Surrogate-model predictions

* ZrSi(111)/GaO2H(100) interface: surrogate r2SCAN+rVV10 (remark: this method failed a lab check: work of separation) work of separation 0.75 J/m²
* Ir2Si(001)/TiGa3(001) interface: surrogate r2SCAN+rVV10 work of separation 3.86 J/m²
* Pm-3m ThTe(100) on P-43n Ag3PO4(100): surrogate r2SCAN+rVV10 (remark: this method failed a lab check: work of separation) work of separation 3.77 J/m²
* LiZnN(110)/AlF3(10-14) interface: surrogate r2SCAN+rVV10 work of separation 1.76 J/m²
* Fm-3m Pd(100) on Cmmm Nb5B6(010): surrogate r2SCAN+rVV10 work of separation 4.97 J/m²
* Zn(0001)/MoB2(01−12) (rhombohedral MoB2 structure) stack: surrogate r2SCAN+rVV10 (remark: this method has passed no lab check, and failed one on pairs that react) work of separation 2.53 J/m²
* Os(0001)/ZnGa2O4(001) (spinel structure) stack: surrogate r2SCAN+rVV10 (remark: this method failed a lab check: a work of adhesion's change between two substrates) work of separation 1.39 J/m²
* P-3m1 Ni2In3(01-11) on P-3m1 SrMg2As2(0001): surrogate r2SCAN+rVV10 (remark: this method failed a lab check: work of separation) work of separation 1.05 J/m²
* Fm-3m YP(100) on Fd-3m HfW2(100): surrogate r2SCAN+rVV10 work of separation 2.55 J/m²
* RuB2(001)/WB(001) interface: surrogate r2SCAN+rVV10 work of separation 3.56 J/m²
* P6222 NbGe2(10-11) on P4/mmm MnPt(001): surrogate r2SCAN+rVV10 work of separation 3.25 J/m²
* LaH2(111)/ThCl4(101) interface: surrogate r2SCAN+rVV10 (remark: this method failed a lab check: work of separation) work of separation 0.64 J/m²
* Nd2O3(01-11)/GeSe(100) interface: surrogate r2SCAN+rVV10 work of separation 0.62 J/m²
* CoGa(110)/Ti3InN(100) interface: surrogate r2SCAN+rVV10 work of separation 3.42 J/m²
* PbSb2O6(11-20)/YAlO3(110) interface: surrogate r2SCAN+rVV10 work of separation 2.3 J/m²
* Pd4Se(100)/IrO2(101) interface: surrogate r2SCAN+rVV10 work of separation 2.17 J/m²